| Crystal | Space group | System | Method | Remark | Result |
|---|---|---|---|---|---|
| Sc7Ga(AsO4)8 | P-4m2 | - | ML-DFT (r2SCAN) | - | optical permittivity ε_opt 3.9 |
| Be3ZnGa4As4Te4 | P2221 | - | ML-r2SCAN+rVV10 | - | static dielectric constant κ 11 |
| Ag₂AuF₆ | P4₂/m | - | ML-hybrid DFT (HSE06) | - | estimated bandgap energy 0.2 eV |
| Mg2Ge2Sb3As | C2 | Ag on Mg's site | an ML model of the study of a defect (r2SCAN+rVV10, against HSE06's band edges) | further charges may be stable | E_form (mid-gap Fermi level, growth conditions favoring the defect) 0.6 eV |
| amorphous As₄₉Se₄₅S₆ (at.%) | - | - | ML-r2SCAN+rVV10 | a learned potential made the glass | energy of formation ΔE_f 0.0 eV atom⁻¹ |
| C₁₂Zn₂₂Cl₂CoN₂O₁₂ | P1̄ | - | ML-r2SCAN+U+rVV10 | - | effective mass (holes) 4 m0 |
| amorphous Hf64Zr36 oxynitride with 24% N | - | - | ML-r2SCAN+rVV10 | a learned potential made the glass | density (d) 8.3 g/cm^3 |
| Tb on an AlGaSb₂(110) substrate | - | - | ML-DFT (r2SCAN) | - | interfacial energy -2.2 J/m2 |
| Mg₃VTe₄ | Pm3̄m | - | ML-HSE06+D3 | - | estimated bandgap energy 1.7 eV |
| GaAsO₄ | I4̄ | - | ML-DFT (r2SCAN) | - | static dielectric constant κ 4.9 |
| Al₀.₂₅Ga₀.₇₅As₀.₆₈₇₅P₀.₃₁₂₅/Ge₀.₉₃₇₅Sn₀.₀₆₂₅ heterojunction, coherently strained to (001)-oriented GaAs | - | - | ML-HSE06 + SOC | this method failed a lab check | valence band offset of Al₀.₂₅Ga₀.₇₅As₀.₆₈₇₅P₀.₃₁₂₅ with respect to Ge₀.₉₃₇₅Sn₀.₀₆₂₅ -1.0 eV |
| amorphous Ge₂₈Te₇Se₆₅ (at.%) | - | - | an ML model of a learned potential | - | mass per unit volume 4.0 g/cm^3 |